Properties predicted by machine learning for known or invented materials.

At the ML-r2SCAN meta-GGA level, PtSi on top of N-terminated diamond(111) shows an interface energy of 4.54 J/m².

According to ML-r2SCAN meta-GGA, RhO₂ on top of ZnS(001) has an interface energy of -0.07 J/m².

At the ML-r2SCAN meta-GGA level, ErH₂ on top of InAlP₂(001) shows an interface energy of -0.38 J/m².

At the ML-r2SCAN meta-GGA level, TiZn₃ on top of Si(110), with segregated Ga shows an interface energy of 0.56 J/m².

According to ML-r2SCAN meta-GGA, AuAl₂ on top of AlN(000-1) has an interface energy of 1.94 J/m².

According to ML-r2SCAN meta-GGA, ScB₁₂ on top of 4H-SiC(000-1) has an interface energy of 1.40 J/m².

According to ML-r2SCAN meta-GGA, Be₅Au on top of AlN(0001) has an interface energy of 1.36 J/m².

At the ML-r2SCAN meta-GGA level, VPt on top of InAlP₂(110) shows an interface energy of 0.69 J/m².